Note: every value here is a machine-learned estimate of the named method's result; none was calculated or measured. Some random noise has been added.

For the segregation energy of Y3Si5 on Ge (001) with N occupying one Ge site at the interface (remark: an idealized interface), surrogate r2SCAN yields -2.1 eV.
The table lists the surrogate r2SCAN best-site segregation energy for interstitial Al at the junction of a-Ba0.8La0.2O1.1 and Si (001) (remark: an idealized interface; a learned potential made the glass) as -3.6 eV.
The segregation energy (negative when the best interface site is more stable than a site inside the semiconductor) for interstitial vanadium at the interface that Ge (110) forms with TiSi2 (remark: an idealized interface), according to surrogate r2SCAN, is -2.9 eV.
For a system consisting of a magnesium monovacancy paired with tellurium on the oxygen site in magnesium monoxide, the surrogate HSE06 binding energy (positive if they attract) (between neutral defects) is 1.7 eV.
